Estimates, from a fitted model

Columns: ML-estimated band gap E_g [eV]; ML-estimated Debye temperature θ_D [K]; ML-estimated thermal conductivity [W/mK]; ML-estimated formation energy [eV atom⁻¹]
Sc5S7 = 2.26 420 4.02 -2.2
Ni0.06Zn5.94S5Cl2 = 2.66 278 1.87 -1.1
Ba2SmAlSe5 = 2.47 218 0.70 -2.0
Cu2.89Zn0.11SbS4 = 0.93 298 3.03 -0.33
Al4Se7Ge = 2.90 248 1.26 -0.9
K2Hg3Se4 = 1.86 137 0.427 -0.67
BaBi0.2Tm0.8ClO2 = 4.03 270 1.27 -3.2
W0.99V0.01S2 = 2.04 252 99 -0.9